Estimates, from a fitted model

# ML-estimated Vickers hardness [GPa]; ML-estimated incompressibility [GPa]; ML-estimated volume per atom [Å³]; ML-estimated Debye temperature [K]
Bi<sub>3</sub>Cu<sub>4</sub>Ru | 2.66 81 18.55 179
Cd2In2Se5 | 1.58 40.4 27.6 175
ordered Ti<sub>0.2</sub>Zr<sub>0.8</sub>N | 20.3 238 11.59 603
V<sub>0.3</sub>Cr<sub>1.7</sub>GeSe | 4.56 94 15.96 346
double perovskite DyNbO<sub>6</sub>Sr<sub>2</sub> | 7.5 141 14.10 448
AsErPt | 4.99 132 19.79 250
HoZn<sub>5</sub> | 3.00 83 17.28 348
Cu5Pb | 3.99 107 14.02 252